ML estimates for known or invented materials

[ML-r²SCAN] amorphous B42Mg25Ca17Si16 oxide (remark: a learned potential made the glass): low-frequency dielectric constant = 7.0
[ML-HSE] CaZrO₄ (Pc, #7): hole effective mass mh* = 2.9 m_e